Formula; Space group; Case; Theory; Remark; Result
YAu3O6; P3_121; -; ML-r2SCAN; -; electronic permittivity by r2SCAN 6.2
Cd2ZnTe2Se; Cmc21; La on Zn's site; ML-r2SCAN+rVV10 with HSE06 band edges; further charges may be stable; transition level above valence band (+1/0) 1.7 eV
Zn; Fm-3m; dilute Al solute; ML-r2SCAN; -; heat of solution from its element 0.0 eV
ZnGaAsS; R3m; carbon atom occupying an arsenic lattice site; ML-r2SCAN with HSE06 band edges; further charges may be stable; transition level above valence band (0/-1) 0.0 eV